Mg(YS₂)₂ features an ML-estimated volume per atom of 24 Å³ per atom.